Machine-learning estimates, not calculations

Li(110) deposited on berlinite-structured GaPO4(01−12); ML-predicted r²SCAN+rVV10 (remark: this method failed a lab check: a work of adhesion's change between two substrates); W_sep 2.36 J/m^2
FeCo(110) (Pm-3m)/Co2MnGa(110) (Fm-3m); ML-predicted r²SCAN+rVV10; W_sep 5.26 J/m^2
Fm-3m ScSe(100) on Fd-3m YIr2(111); ML-predicted r²SCAN+rVV10; W_sep 2.32 J/m^2
CuAl2(110) (I4/mcm)/VB2(10-11) (P6/mmm); ML-predicted r²SCAN+rVV10; W_sep 2.33 J/m^2
LaPd3(110) (Pm-3m)/Nb2Se(001) (C2/m); ML-predicted r²SCAN+rVV10; W_sep 1.87 J/m^2
MgPd(111) (Pm-3m)/CoGa3(111) (P42/mnm); ML-predicted r²SCAN+rVV10; W_sep 3.03 J/m^2
SrTl(100) (Pm-3m)/W(110) (Im-3m); ML-predicted r²SCAN+rVV10; W_sep 2.6 J/m^2
Cmcm ZrSi2(001) on I4/mcm Hf2Ge(211); ML-predicted r²SCAN+rVV10; W_sep 3.03 J/m^2
Ba2ZrS4(001) (I4/mmm)/SiO2(100) (I-42d); ML-predicted r²SCAN+rVV10; W_sep 1.7 J/m^2
HfIr3(111) (Pm-3m)/Fe4N(111) (Pm-3m); ML-predicted r²SCAN+rVV10; W_sep 5.67 J/m^2
Pm-3m Ni3Ge(111) on I4/mmm MoSi2(110); ML-predicted r²SCAN+rVV10; W_sep 4.18 J/m^2
Pm-3m AuZn(110) on Pnma PdSi(111); ML-predicted r²SCAN+rVV10; W_sep 2.43 J/m^2